Estimates, from a fitted model

Columns: ML-estimated elastic modulus [gigapascals]; ML-estimated volume per atom [Å^3]; ML-estimated melting point [K]
Ti7Nb3Si7Sb3 is 247 16.26 2039
MnH6C7N4 is 24.0 11.90 588
Ni4Ge5Pd is 156 13.95 1098
Hf1.94Zr0.06SnC is 215 17.10 2512
Ca2SeO is 94 19.91 2113
CoTa1.7Nb0.3O6 is 223 11.38 1965
WLi2Cs2S4 is 26.3 27.7 1174
Ta2NiLaClO7 is 154 13.60 1877
Y2N3 is 200 14.00 1850
La2Co9B is 126 13.99 1438
Ti2AlC0.56N0.44 is 287 13.43 2341
CaCu3Sn4O12 is 233 10.98 1767
Ni2MgTeP2 is 121 16.39 1262
Pr2Si2S7 is 61 22.9 1393
TaGd3O7 is 195 13.66 2427
Ge0.2655N0.6195V0.112O0.0018 is 150 12.72 1448
N6MgRh7Fe2Si4 is 241 11.60 1563
Ir2Mn3Gd is 170 16.29 1827
Ru10V2Dy is 270 14.64 1901
VPN (space group Im-3m) is 360 10.78 1839
Zr0.4Ta0.6C is 500 11.59 3774
Ti0.36V0.21Ta0.344Mo0.086C (space group Fm-3m) is 496 10.42 2926
Eu3Mn is 25.9 36.9 924
Hf1.9Ti0.1Pt3 is 200 17.21 2289
Ir2Co10Ga is 235 11.97 1553
Mn0.03Rh0.97 is 359 13.83 2067
Ir2TlSe6 is 72 22.3 1207
Zr2Mg is 95 23.1 1448
Pb5Sr3 is 38.9 33.3 1084
Sr12GeBi6O8 is 63 25.9 1518
CoWSi is 354 12.36 2022
Gd0.66Y0.34Ni3 is 152 14.63 1608